Estimates from a network trained on simulations (not simulated directly):

According to ML-DFT (r2SCAN), CeAu4Si2 (Cmmm) has a shear modulus of 36.4 GPa.